Surrogate-model predictions

Calculations on CsCl-type NdZn(100)/rhombohedral Sb2TeSe2(0001) with ML-r2SCAN+rVV10 (remark: this method failed a lab check: work of separation) yield a work of separation of 2.04 J/m².

With ML-r2SCAN+rVV10, we obtain for orthorhombic Fe3Al2Si4(010)/tetragonal Hf3Si2(110) a work of separation of 4.65 J/m².

With ML-r2SCAN+rVV10, we obtain for B2 ErMg(100)/rhombohedral Bi2GeTe4(0001) (remark: this method failed a lab check: work of separation) a work of separation of 2.42 J/m².

With ML-r2SCAN+rVV10, we obtain for cubic Si(100)/cubic CdS(100) a work of separation of 1.88 J/m².